Machine-learning estimates (not simulated directly)

the R-3m RbHoSe2(10-14)/Cc BiScO3(010) heterojunction was studied in ML-r2SCAN+rVV10 with HSE06 band edges (remark: 4f levels left out), where its VBO (RbHoSe2 relative to BiScO3) equals 1.8 eV.

Within ML-r2SCAN+rVV10 with HSE06 band edges, the C2/c ZnSiO3(010)/Fm-3m NaF(100) heterojunction is found to have a VBO (ZnSiO3 relative to NaF) of 1.6 eV.

the P3_121 AlPO4(0001)/P6_3/mmc WS2(0001) heterojunction was studied in ML-r2SCAN+rVV10 with HSE06 band edges, where its VBO (AlPO4 relative to WS2) equals -3.2 eV.

Within ML-r2SCAN+rVV10 with HSE06 band edges, the P2_1/m Bi2In4S9(001)/Cmc2_1 HfGeTe4(010) heterojunction is found to have a VBO (Bi2In4S9 relative to HfGeTe4) of -1.3 eV.

the Fm-3m K2Te(111)/I-42d CuGaSe2(110) heterojunction was studied in ML-r2SCAN+rVV10 with HSE06 band edges, where its VBO (K2Te relative to CuGaSe2) equals 0.4 eV.

Within ML-r2SCAN+rVV10 with HSE06 band edges, the Pnma NaMgF3(010)/R-3m LiCoO2(0001) heterojunction, fit 2 is found to have a VBO (NaMgF3 relative to LiCoO2) of -3.7 eV.

the Pbca ZnAs(001)/Pm-3m SrTiO3(110) heterojunction, fit 2 was studied in ML-r2SCAN+rVV10 with HSE06 band edges, where its VBO (ZnAs relative to SrTiO3) equals 2.8 eV.

Within ML-r2SCAN+rVV10 with HSE06 band edges, the I-42d AgGaS2(101)/I4_1/amd In2S3(001) heterojunction is found to have a VBO (AgGaS2 relative to In2S3) of 0.6 eV.